Rh3Te2 on c-BN(110) | ML-r2SCAN with HSE06 band edges (remark: this method failed a lab check) | Schottky barrier Φ_n 2.97 eV
ZrRu–AlN (0001) interface | ML-r2SCAN with HSE06 band edges (remark: this method failed a lab check) | Schottky barrier Φ_n 2.52 eV
Ca2In–AlGaN2 (000-1) interface | ML-r2SCAN with HSE06 band edges (remark: this method failed a lab check) | Schottky barrier Φ_n 2.11 eV
Zr3Au–3C-SiC (001) interface | ML-r2SCAN with HSE06 band edges (remark: this method failed a lab check) | Schottky barrier Φ_n 0.30 eV
NbH2–AlGaN2 (0001) interface | ML-r2SCAN with HSE06 band edges (remark: this method failed a lab check) | Schottky barrier Φ_n 1.91 eV
ZrNi2Si2–CdS (0001) interface | ML-r2SCAN with HSE06 band edges (remark: this method failed a lab check) | Schottky barrier Φ_n -0.15 eV
VIr3 on AlSb(110) | ML-r2SCAN with HSE06 band edges (remark: this method failed a lab check) | Schottky barrier Φ_n 0.98 eV
VRh3–N-terminated diamond (001) interface | ML-r2SCAN with HSE06 band edges (remark: this method failed a lab check) | Schottky barrier Φ_n 3.24 eV
TaPt3–β-Ga2O3 (001) interface | ML-r2SCAN with HSE06 band edges (remark: this method failed a lab check) | Schottky barrier Φ_n 0.49 eV
Ti3SiC2 on Si(110), with segregated Y | ML-r2SCAN with HSE06 band edges (remark: this method failed a lab check) | Schottky barrier Φ_n 0.36 eV
Zr5Ge3–AlSb (001) interface | ML-r2SCAN with HSE06 band edges (remark: this method failed a lab check) | Schottky barrier Φ_n 0.96 eV
Sc5Si3 on Si(110), with segregated Be | ML-r2SCAN with HSE06 band edges (remark: this method failed a lab check) | Schottky barrier Φ_n 0.30 eV